Values estimated by a neural network for known or invented materials:

When Ca2CrTaO6 (space group P21/c) (at 300 K) is calculated with ML-r2SCAN+U, the isotopically pure lattice thermal conductivity is 7.3 W/(m·K).
We ran ML-DFT (r2SCAN) on orthorhombic RbH2NO4 (space group Fdd2, No. 43) (at 300 K) and found that its isotopically pure lattice thermal conductivity is 0.83 W/(m·K).
When orthorhombic PdNa2O2 (space group Immm, No. 71) is calculated with ML-DFT (r2SCAN), the direction-averaged phonon thermal conductivity of the isotopically pure crystal at room temperature from the Boltzmann transport equation with r2SCAN is 17.4 W/(m·K).
We ran ML-DFT (r2SCAN) on monoclinic Be2Cu4GePbS8 (space group P21, No. 4) (at 300 K) and found that its isotopically pure lattice thermal conductivity is 2.48 W/(m·K).
We ran ML-r2SCAN+rVV10 on trigonal RuLi8Br4Cl8 (space group P3m1, No. 156) and found that its direction-averaged phonon thermal conductivity of the isotopically pure crystal at room temperature from the Boltzmann transport equation with r2SCAN is 1.57 W/(m·K).
We ran ML-DFT (r2SCAN) on monoclinic Ta2SnO6 (space group P21/m, No. 11) (at 300 K) and found that its isotopically pure lattice thermal conductivity is 2.87 W/(m·K).
We ran ML-DFT (r2SCAN) on monoclinic TiBiKO4 (space group P21/c, No. 14) (at 300 K) and found that its isotopically pure lattice thermal conductivity is 1.47 W/(m·K).
We ran ML-r2SCAN+rVV10 on tetragonal Be4ZnS5 (space group I-4, No. 82) (temperature: 300) and found that its direction-averaged phonon thermal conductivity of the isotopically pure crystal at room temperature from the Boltzmann transport equation with r2SCAN is 33 W/(m·K).
When trigonal La2O2Se (space group P-3m1, No. 164) is calculated with ML-DFT (r2SCAN), the direction-averaged phonon thermal conductivity of the isotopically pure crystal at room temperature from the Boltzmann transport equation with r2SCAN is 10.4 W/(m·K).
We ran ML-r2SCAN+rVV10 on triclinic ordered PdGa0.5Al0.5Os2As2Te3 (space group P-1, No. 2) and found that its direction-averaged phonon thermal conductivity of the isotopically pure crystal at room temperature from the Boltzmann transport equation with r2SCAN is 8.3 W/(m·K).
When orthorhombic BiMn8Mg2Ce7Ba14O48 (space group Imm2, No. 44) (at 300 K) is calculated with ML-DFT (r2SCAN), the isotopically pure lattice thermal conductivity is 2.06 W/(m·K).
We ran ML-r2SCAN+rVV10 on trigonal SnIn3NaP4 (space group P3m1, No. 156) (temperature: 300) and found that its direction-averaged phonon thermal conductivity of the isotopically pure crystal at room temperature from the Boltzmann transport equation with r2SCAN is 5.5 W/(m·K).
When orthorhombic MnFe2O4 (space group Cmmm, No. 65) (at 300 K) is calculated with ML-r2SCAN+U, the isotopically pure lattice thermal conductivity is 11.2 W/(m·K).
We ran ML-r2SCAN+rVV10 on orthorhombic GaMnPS (space group Cmce, No. 64) and found that its direction-averaged phonon thermal conductivity of the isotopically pure crystal at room temperature from the Boltzmann transport equation with r2SCAN is 14.8 W/(m·K).
We ran ML-r2SCAN+U+rVV10 on orthorhombic V3GdI9 (space group Pnnm, No. 58) (at 300 K) and found that its isotopically pure lattice thermal conductivity is 0.99 W/(m·K).
We ran ML-r2SCAN+U on BaNi2(VO4)2 (space group P-4) (at 300 K) and found that its isotopically pure lattice thermal conductivity is 2.24 W/(m·K).